To the reader: each result here is what a machine-learned model estimates the named functional would give, not a calculation or measurement. Some random noise has been added.

System: an interface holding 2.6e14 N atoms per square centimetre between cadmium(0001) and zirconia(100) (polar orthorhombic hafnia type) (remark: this method failed a lab check: a work of adhesion's change between two substrates); functional: surrogate r2SCAN+rVV10; relaxed work of separation (cost per unit area of detaching the film, with the impurity on the more favourable face): 0.9 J/m2.
Our surrogate r2SCAN+rVV10 estimate of the film-substrate work of separation (including relaxation, with the impurity remaining on the surface where it is more stable) for rhombohedral perovskite-type lanthanum aluminate (10-14) covered first with a sheet density of 9.9e14 O atoms per cm² and then with molybdenum(110) (remark: this method failed a lab check: a work of adhesion's change between two substrates) is 1.66 J/m2.
For the tin(100)/lithiophosphate-type lithium phosphate (110) junction incorporating an amount of S equivalent to 0.58 ML (remark: this method failed a lab check: a work of adhesion's change between two substrates), surrogate r2SCAN+rVV10 gives the relaxed work of separation (cost per unit area of detaching the film, with the impurity on the more favourable face) as 0.36 J/m2.
We report the surrogate r2SCAN+rVV10 relaxed work of separation (cost per unit area of detaching the film, with the impurity on the more favourable face) for calcium(111) bonded to rock salt-type titanium nitride (110) with C at an areal density of 5.0 nm^-2 in between (remark: this method has passed no lab check, and failed one on pairs that react) as 2.6 J/m2.
In surrogate r2SCAN+rVV10, the relaxed work of separation associated with Pd-terminated delafossite-type PdCoO₂(0001) coated with platinum(001), with 1.1e15 atoms/cm² of B at the boundary (remark: this method has passed no lab check, and failed one on pairs that react) is 4.90 J/m2.
At the surrogate r2SCAN+rVV10 level, the relaxed work of separation (impurity left on the energetically preferred surface) for the silver(111)/B-type pentoxide-type tantalum pentoxide (100) junction incorporating an amount of S equivalent to 1/4 ML (remark: this method failed a lab check: a work of adhesion's change between two substrates) is 0.64 J/m2.
The surrogate r2SCAN+rVV10 result for the work of separation of the sodium(110)/CrB-type tantalum monoboride (111) interface with a sheet density of 5.7e14 B atoms per cm² (remark: this method has passed no lab check, and failed one on pairs that react) is 1.5 J/m2.
Within surrogate DFT-r2SCAN, the relaxed interfacial work of separation for the tin(100)/α-MoB-type tungsten monoboride (110) boundary decorated with Mg impurities at 2.7e14 cm⁻² (remark: not checked against measurements) comes to about 1.21 J/m2.
The surrogate r2SCAN+rVV10 work of separation (relaxed separated slabs minus the joined interface, per unit area, with the impurity on its preferred side) for an interface holding 1.4e15 atoms/cm² of Cl between bismuth(0001) and gallium oxide (100) (β-gallia type) (remark: this method failed a lab check: a work of adhesion's change between two substrates) is 0.3 J/m2.
Within the surrogate r2SCAN+rVV10 approximation, the relaxed work of separation (impurity left on the energetically preferred surface) for a layer of tungsten(110) on a substrate of B-terminated CuAl2-type dimolybdenum boride (001) with C impurities at 4.9e14 cm⁻² sandwiched between them (remark: this method has passed no lab check, and failed one on pairs that react) takes the value about 5.05 J/m2.
For a system consisting of ruthenium(0001) on tugarinovite-type molybdenum dioxide (100) with C at 1/4 monolayer coverage between them (remark: this method has passed no lab check, and failed one on pairs that react), the surrogate r2SCAN+rVV10 relaxed film-substrate work of separation is 1.8 J/m2.
With surrogate r2SCAN+rVV10, the interfacial work of separation for a layer of strontium(111) on a substrate of N-terminated ε-Fe2N-type ditantalum nitride (-12-11) with C at 2.9 atoms per nm² sandwiched between them (remark: this method has passed no lab check, and failed one on pairs that react) is 1.7 J/m2.
Based on surrogate r2SCAN+rVV10, the interfacial work of separation (both surfaces relaxed, impurity retained by the one that binds it more strongly) for indium(101)/aluminium diboride-type scandium diboride (10-11) with an amount of O equivalent to 1.22 ML between film and substrate (remark: this method has passed no lab check, and failed one on pairs that react) is estimated at about 0.8 J/m2.
Here the work of separation after relaxation for osmium(0001) on B-terminated aluminium diboride-type niobium diboride (0001) with 3.4 atoms/nm² of C trapped beneath the film (remark: not checked against measurements) is given by surrogate DFT-r2SCAN as about 2.77 J/m2.
